Estimated by a model fitted to DFT

| crystal | functional | separation work [J/m^2] |
|---|---|---|
| AlGaAs₂(001) [P4̄m2] [zincblende (100)]/NaYS₂(101̄4) [R3̄m] interface | estimated r²SCAN+rVV10 | 0.78 |